Approximate values from a learned model for real and hypothetical materials (not first-principles results):

| Crystal | Symmetry | System | Theory | Remark | Result |
|---|---|---|---|---|---|
| P213 RuSi(100) on I-42d CuInS2(110) | - | - | ML-r2SCAN+rVV10 with HSE06 band edges | - | valence band offset ΔE_v (positive if lower in the substrate) 0.5 eV |
| Ca2CuP2 | C2/m | (131) surface | ML-r2SCAN+rVV10 | - | electron work function 3.4 eV |
| CuPt9Y2 (001) | P4/mmm, tetragonal | - | ML-r2SCAN | - | surface energy γ 1.8 J/m2 |
| C7H5FN2S | P21/c, monoclinic | - | ML-HSE06 | - | estimated E_g 3.7 eV |
| TiLu2S5 | C2/m, monoclinic | - | ML-r2SCAN | - | r2SCAN high-frequency relative permittivity 7.8 |
| amorphous Ge3Te83S14 | - | - | ML-r2SCAN+rVV10 | a learned potential made the glass | density 5.4 g cm⁻³ |
| Al3As2 | P2221 | - | ML-r2SCAN | - | shear modulus of elasticity 38 GPa |
| CsKTiSe3 | C2/m | at 300 K | ML-r2SCAN+rVV10 | - | lattice thermal conductivity without isotope scattering 0.5 W m-1 K-1 |
| interface between LuSi and ZnTe (110) | - | - | ML-r2SCAN | - | specific interfacial energy 0.1 J/m2 |
| CrSi2-type TaGe2 (0001) with a cubic YPt3 (100) overlayer | - | - | ML-r2SCAN+rVV10 | this method failed a lab check | work per unit area to separate the interface into two free surfaces 4.3 J/m2 |
| UMnBa2S6 | C2/m, monoclinic | - | ML-r2SCAN | - | m_e* 4 m_e |
| YAsP3 | P21212, orthorhombic | N atom occupying a P lattice site, in the growth regime where the defect forms most readily | ML-r2SCAN with HSE06 band edges | further charges may be stable | defect formation enthalpy with the Fermi energy at midgap 1.9 eV |
| SnCa4O5 | Cmcm, orthorhombic | - | ML-r2SCAN+U | - | estimated E_g 1.6 eV |
| WSe2 | R3m | interstitial Se | ML-HSE06 | further charges may be stable | transition level ε(+/0) measured from the VBM 0.1 eV |
| hexagonal Sr (10-10) on a layered LiNbO2 (0001) substrate | - | - | ML-r2SCAN+rVV10 with HSE06 band edges | this method failed a lab check | n-type Schottky barrier height 1.2 eV |
| PtBi2 on 3C-SiC(110) | - | - | ML-r2SCAN | - | specific interfacial energy 2.0 J/m2 |